Estimated by a model fitted to DFT

Task: estimate the ML-estimated HSE06 result for As on N's site next to interstitial Fe in wurtzite AlN (P63mc).
Answer: binding energy (positive if they attract) (Fermi level at the conduction band's bottom) 0.34 eV